# Learned estimates of DFT results for real and hypothetical materials (not first-principles results)

When the AlGaN2(0001)–TiGe2 interface is calculated with ML-r2SCAN, the specific interfacial energy is 1.07 J/m^2.

When ScAl2C2 (P4/mbm) is calculated with ML-r2SCAN, the room-temperature resistivity is 22.7 μΩ cm.